| formula | symmetry | functional | remark | result |
|---|---|---|---|---|
| Ba3(PO4)2 | P-3m1 | ML-r2SCAN meta-GGA | without LO-TO splitting | highest zone-center phonon 1081 cm-1 |
| LiSr4Mg7ON7 | P3m1 | ML-r2SCAN meta-GGA | - | hole mass 1.85 m_e |